Estimates, from a fitted model

# ML-estimated band gap [electronvolts]; ML-estimated coefficient of thermal conductivity [W/(m K)]; ML-estimated polycrystalline bulk modulus [GPa]; ML-estimated static dielectric constant; ML-estimated modulus of rigidity [GPa]
PrHo1.2Ga1.8S6 is 2.21, 1.01, 69, 16, 31.0
iron cobalt sulfide (Fe$_{0.2}$Co$_{0.8}$S) is 0.66, 4.19, 100, 18, 45.7
Li3Nd2Ga3O9 is 4.73, 3.17, 120, 16, 65
KNb$_2$PS$_{10}$ is 1.84, 1.37, 20, 9, 11.6
Tl$_2$SiSe$_8$ is 1.59, 0.435, 19, 18, 9.1
NaSiS$_2$ is 3.41, 2.44, 28, 8.0, 15.3
Zn$_2$SeTe$_{0.75}$S$_{0.25}$ is 2.30, 3.60, 63, 10, 27.8
RbLaTiO4 is 4.15, 1.65, 90, 33, 49.2
GeSe0.94S0.06 is 1.21, 1.50, 36, 22, 19.6
ytterbium oxide (YbO$_{66}$) is 3.10, 2.17, 6.6, 4.5, 5.2
Rb2Hg3S4 is 2.64, 0.54, 26, 13, 12.1
YFe$_2$ClO$_4$ is 1.73, 5.6, 110, 15, 43.8
vanadium zirconium oxide (VZr$_2$O$_5$) (space group Cc) is 1.51, 4.32, 170, 16, 81
TeMo$_3$Se$_7$Br$_6$ is 1.34, 0.93, 17, 9, 9.0
Al3GaS6 is 3.63, 1.95, 50, 9, 26.8
AlP0.28Sb0.72 is 1.64, 14.5, 65, 12, 35.3